Estimates, from a fitted model

For each compound: ML-estimated static dielectric constant; ML-estimated band gap [eV]
Sr3AlHO4: 13.5 5.33
Ba2Mg0.98Zn0.02WO6: 18.3 3.60
Rb3Sm(PO4)2: 9.5 7.00
RbNdI2O7: 11.0 3.83
MgZrNb2S8 (magnesium zirconium niobium sulfide): 35.9 1.23
InFe2O4 (indium iron oxide): 15.6 1.05
Eu2MnNiO6 (europium manganese nickel oxide): 18.9 1.46
K2S2H4C4O15: 5.1 6.61
V2Bi2RuO10: 29.2 1.46
Ba3CaV2O9 (barium calcium vanadium oxide): 15.1 3.38
NiTeMoO6: 12.8 2.98
BaW0.94Mo0.06O4: 9.2 4.56
Eu3V4Fe3O19 (europium vanadium iron oxide): 14.9 2.44
BaSn0.85Sb0.15O3: 19.8 3.57
Sr3SmSb3O12: 15.3 4.33
Ba2MgRu2O7: 22.6 0.48
Mn2H6S5: 6.7 3.75
KLuAs2O8: 7.9 4.89
Ca2ErPO6 (Pnma): 13.7 6.43
La4GdTe2Cl11: 12.1 3.46
Cs5Cu2I3Br6: 5.7 2.38
NdBi2ClSe4: 47.9 0.89
K2WO1.1Br4.9: 8.7 1.53
Ba2InNbY0.018Pr0.018O6.054: 30.3 3.66